Machine-learning estimates for materials that may not exist.

ML-r2SCAN run on HfW2 (space group Fd-3m), (100) surface finished: work function = 3.95 eV
ML-r2SCAN with HSE06 band edges run on rhombohedral Ag3Sn2As3P6 (space group R-3, #148), silver vacancy (remark: further charges may be stable) finished: (0/-) acceptor level above the valence band = 0.01 eV